Estimated by a model fitted to DFT

estimated HSE06 run on rutile (TiO2), Nb_Ti substitutional defect in the first coordination shell of K occupying one Ti site finished: binding energy (positive if they attract) (K_Ti(+1) + Nb_Ti(+1) → K_Ti–Nb_Ti(+2)) = 0.03 eV
surrogate HSE06 run on baddeleyite (ZrO2), single Zr vacancy as a nearest neighbour of the Lu-on-Zr substitution finished: binding energy of the neutral pair = -0.04 eV
ML-estimated r2SCAN run on GaN, Ta on the Ga site paired with a Ga vacancy in the -1 charge state, wurtzite finished: migration barrier = 2.64 eV
surrogate HSE06 run on zinc-blende GaP, Fe_Ga-In_Ga complex finished: binding energy (positive if they attract) (Fermi level at mid-gap) = 0.04 eV
estimated HSE06 run on β-Si3N4, Lu occupying one Si site immediately neighbouring substitutional Hf on the Si site finished: fixed-charge binding energy (q = +1) = 0.38 eV
ML-HSE06 run on β-Ga2O3, Re on the Ga site beside substitutional Nb on the Ga sublattice finished: binding energy (positive if they attract) (Nb_Ga(+2) + Re_Ga(+1) → Nb_Ga–Re_Ga(+3)) = -0.58 eV
ML-estimated HSE06 run on 2H-MoS2 (P63/mmc), Br on the S site paired with a P atom occupying a S site finished: binding energy in the neutral charge state = 1.83 eV
ML-estimated r2SCAN run on 4H-SiC, Mg on the C site paired with a C vacancy with charge -2 finished: activation energy for migration = 4.09 eV
ML-predicted r2SCAN run on BeO (P63mc), migration of interstitial bromine, wurtzite, charge -1 finished: migration enthalpy = 1.89 eV
estimated HSE06 run on θ-Al2O3, V_O vacancy beside a calcium atom occupying an aluminum site finished: binding energy associated with Ca_Al(-1) + v_O(+2) → Ca_Al–v_O(+1) = 2.12 eV
estimated HSE06 run on bixbyite In2O3, La_In-V_O complex finished: binding energy with the Fermi level at the host's own trapped hole's level = -0.14 eV
ML-estimated r2SCAN run on CoSi2 (Fm-3m), Zr migration by the vacancy mechanism, fluorite-type, on Si's site, paired with a vacancy of Si finished: migration energy = 2.03 eV
estimated HSE06 run on HfZrO4 (Pc), Al on Hf's site next to Ca on Zr's site, an ordered alloy (remark: shallow levels aren't counted) finished: charge transition level (-1/-3) below the conduction band minimum = 3.84 eV
ML-HSE06 run on rutile SnO2, Mg on Sn's site next to N on O's site finished: pair binding energy for a Fermi level at the valence band's top = 3.26 eV
ML-predicted HSE06 run on zinc-blende GaAs, Be occupying one Ga site and a single Sr atom replacing Ga on neighbouring sites finished: binding energy (positive if they attract) (Be_Ga(-1) + Sr_Ga(+1) → Be_Ga–Sr_Ga(0)) = 0.6 eV
surrogate HSE06 run on α-quartz SiO2 (P3221), missing Si atom beside Se replacing an O atom finished: defect-pair binding energy for Se_O(0) + v_Si(-2) → Se_O–v_Si(-2) = 4.78 eV
surrogate HSE06 run on HfO2 (Pca21), complex of Sr occupying one Hf site and the Te-on-O substitution at nearest-neighbour separation finished: binding energy (attraction positive) for Sr_Hf(-2) + Te_O(0) → Sr_Hf–Te_O(-2) = 0.53 eV
estimated HSE06 run on zinc-blende SiGe (F-43m), Sn on Ge's site next to interstitial Be, an ordered alloy finished: neutral complex dissociation energy = 0.19 eV
surrogate HSE06 run on diamond-cubic Ge, O on Ge's site next to Sn on Ge's site finished: binding energy associated with O_Ge(-1) + Sn_Ge(0) → O_Ge–Sn_Ge(-1) = 0.63 eV
surrogate HSE06 run on Cu2O (Pn-3m), substitutional Mn on the Cu site immediately neighbouring substitutional La on the Cu site (remark: shallow levels aren't counted) finished: E(+2/+1) − E_VBM = 1.2 eV
ML-estimated r2SCAN run on hafnon, HfSiO4, Mn atom at an interstitial site [+2] finished: activation energy for migration = 0.33 eV
ML-estimated HSE06 run on sinoite (Si2N2O), one Cl atom in place of a host O atom as a nearest neighbour of interstitial Si (remark: shallow levels aren't counted) finished: ε(+1/-1) above the valence band maximum = 4.12 eV
estimated HSE06 run on c-BN, 1NN complex of Zn on the B sublattice with one Si atom in place of a host B atom finished: defect-pair binding energy for Si_B(+1) + Zn_B(0) → Si_B–Zn_B(+1) = 0.14 eV
ML-predicted HSE06 run on alpha-quartz GeO2, complex of Be in place of one Ge atom and a Li_Ge substitution (remark: shallow levels aren't counted) finished: transition level above valence band (+1/0) = 1.48 eV
estimated HSE06 run on tungstenite (WS2) (P63/mmc), interstitial Mn beside a La atom occupying a W site finished: reaction energy gain for La_W(-2) + Mn_i(+1) → La_W–Mn_i(-1) = 1.48 eV
ML-estimated HSE06 run on zincite (ZnO), Ag on Zn's site next to As on Zn's site (remark: shallow levels aren't counted) finished: energy of the +2/+1 transition above the valence band top = 1.66 eV
ML-HSE06 run on zinc-blende InP, complex of one Mo atom in place of a host In atom and one O atom in an interstitial position at nearest-neighbour separation finished: pair binding energy (Mo_In(+3) + O_i(0) → Mo_In–O_i(+3)) = 0.1 eV
ML-HSE06 run on garnet Y3Al5O12, interstitially diffusing S in charge state +2 finished: activation energy for migration = 1.01 eV
surrogate HSE06 run on tetragonal SrTiO3, interstitial Cl next to interstitial H (remark: shallow levels aren't counted) finished: transition level above valence band (+1/0) = 2.51 eV
ML-estimated HSE06 run on zinc-blende BAs, Al on the B sublattice in the first coordination shell of the Mg_B substitutional defect finished: binding energy in the neutral charge state = 0.04 eV
ML-HSE06 run on zinc-blende ZnTe, single Cr interstitial as a nearest neighbour of the N_Te substitutional defect (remark: shallow levels aren't counted) finished: E(+1/0) − E_VBM = 0.61 eV
ML-estimated HSE06 run on zinc-blende ZnSe (F-43m), Ga-on-Zn substitution immediately neighbouring Ta on the Zn sublattice finished: binding energy (positive if they attract) (Ga_Zn(+1) + Ta_Zn(-1) → Ga_Zn–Ta_Zn(0)) = 0.5 eV